# Surrogate-model predictions for materials that may not exist

ML-r²SCAN+U gives Sb/Ni site exchange in orthorhombic NiSb2O5 [Pnma] (charge: 0) a swap energy ΔE_swap for two nearby atoms of 2.17 eV.